compound & space group & system & functional & remark & (0/-) thermodynamic transition level above the valence band edge [eV] \\
\hline
tetragonal CuZn$_2$AlTe$_4$ & No. 121 & substitutional Fe impurity at the Zn site & ML-r2SCAN+rVV10 with HSE06 band edges & further charges may be stable & 1.54 \\
AlVO4 & P-1 & N on O's site & ML-hybrid DFT (HSE06) & further charges may be stable & 2.31 \\
hexagonal WSeO & No. 186 & vacancy on the O sublattice & ML-DD-RSH-CAM & further charges may be stable & 1.38 \\
monoclinic lithium peroxide & No. 12 & H in an interstitial position & ML-r2SCAN with HSE06 band edges & further charges may be stable & 2.00 \\
BaCaO2 & Pnma & Y on Ca's site & ML-hybrid DFT (HSE06) & further charges may be stable & 4.44 \\
hexagonal BaAgSb & No. 194 & substitutional Sn impurity at the Sb site & ML-r2SCAN+rVV10 with HSE06 band edges & further charges may be stable & 0.00 \\
monoclinic Rb$_3$Al$_2$As$_3$ & No. 11 & substitutional Mg impurity at the Al site & ML-r2SCAN+rVV10 with HSE06 band edges & further charges may be stable & 0.33 \\
trigonal CsCd$_2$AlTe$_4$ & No. 152 & vacancy on the Cd sublattice & ML-r2SCAN with HSE06 band edges & further charges may be stable & 0.58 \\
triclinic C$_{22}$H$_{40}$N$_4$ & No. 2 & N-on-C antisite & ML-DD-RSH-CAM & further charges may be stable & 4.08 \\
CaGa2As2 & R-3m & C on As's site & ML-hybrid DFT (HSE06) & further charges may be stable & 0.00 \\
orthorhombic BaSi$_6$ON$_8$ & No. 44 & substitutional K impurity at the Ba site & ML-hybrid DFT (HSE06) & further charges may be stable & 0.67 \\
Al3Te6S & Imm2 & N on S's site & ML-hybrid DFT (HSE06) & further charges may be stable & 0.16 \\